Estimates, from a fitted model

For each compound: ML-estimated effective electron mass [m₀]; ML-estimated enthalpy of formation [eV/atom]
AlInSb$_2$ 0.070 -0.21
SbI 0.221 -0.20
Pb$_{0.6}$Sr$_{0.4}$Se 0.183 -1.20
Cd0.95Fe0.05S 0.251 -0.75
BiGaNi$_2$O$_5$ (space group P6$_3$/mmc) 0.76 -1.50
CoAgSn$_3$S$_5$ 0.95 -0.42
SmScPbO$_4$ 0.73 -3.05
RuSe$_{0.05}$S$_{1.91}$ 0.416 -0.70
Y$_2$Be$_2$Ga$_4$Te$_8$S$_3$ 0.467 -0.90
K$_2$LiBS$_3$ 1.56 -1.22
InFeCu$_3$O$_6$ 1.83 -1.23
K$_2$HfGe$_3$O$_9$ 0.455 -2.43
Cd$_{1.058}$Fe$_{0.092}$In$_{1.7}$Sn$_{0.15}$O$_4$ 0.227 -1.74
Pb0.96Eu0.04Te 0.062 -0.42
HgBi2Se4 0.136 -0.30
magnesium methanide 0.297 -0.06